Learned estimates of DFT results for known or invented materials (not simulated directly)

Mg8FeAl15O32 (R-3m) by ML-r2SCAN+U shifted to the HSE06 gap => refractive index at long wavelengths 1.7